Approximate values from a learned model (not calculations).

[ML-r²SCAN with HSE06 band edges] Ta2Si contact to AlP(001) (remark: this method failed a lab check): n-type Schottky barrier height = 0.58 eV
[ML-r²SCAN with HSE06 band edges] LaOs2 on Ga2AsSb(001) (remark: this method failed a lab check): n-type Schottky barrier height = -0.13 eV
[ML-r²SCAN with HSE06 band edges] MgIr2 contact to F-terminated diamond(110) (remark: this method failed a lab check): n-type Schottky barrier height = 0.72 eV
[ML-r²SCAN with HSE06 band edges] CuAl contact to β-Ga2O3(010) (remark: this method failed a lab check): n-type Schottky barrier height = 0.13 eV
[ML-r²SCAN with HSE06 band edges] W2B contact to diamond(100) (remark: this method failed a lab check): n-type Schottky barrier height = 4.19 eV
[ML-r²SCAN with HSE06 band edges] Sc3FeC4 contact to Ge(100) (remark: this method failed a lab check): n-type Schottky barrier height = 0.35 eV
[ML-r²SCAN with HSE06 band edges] MoRh3 contact to SiGe(110) (remark: this method failed a lab check): n-type Schottky barrier height = 0.77 eV
[ML-r²SCAN with HSE06 band edges] IrSn contact to CdZnTe2(110) (remark: this method failed a lab check): n-type Schottky barrier height = 0.69 eV
[ML-r²SCAN with HSE06 band edges] TaRh3 contact to Si(111) (remark: this method failed a lab check): n-type Schottky barrier height = 0.64 eV
[ML-r²SCAN with HSE06 band edges] LaOs2 contact to 3C-SiC(100) (remark: this method failed a lab check): n-type Schottky barrier height = 0.43 eV
[ML-r²SCAN with HSE06 band edges] TiNi2Ga on AlGaSb2(001) (remark: this method failed a lab check): n-type Schottky barrier height = 0.39 eV
[ML-r²SCAN with HSE06 band edges] AuPb2 contact to Cd2SeTe(110) (remark: this method failed a lab check): n-type Schottky barrier height = 0.06 eV
[ML-r²SCAN with HSE06 band edges] ZrRu contact to ZnTe(110) (remark: this method failed a lab check): n-type Schottky barrier height = 0.84 eV
[ML-r²SCAN with HSE06 band edges] ScRh on Si(110), with segregated Se (remark: this method failed a lab check): n-type Schottky barrier height = 0.30 eV
[ML-r²SCAN with HSE06 band edges] ScGa contact to 3C-SiC(100) (remark: this method failed a lab check): n-type Schottky barrier height = 0.34 eV
[ML-r²SCAN with HSE06 band edges] ZrCu5 on Si(001), with segregated Mo (remark: this method failed a lab check): n-type Schottky barrier height = 0.32 eV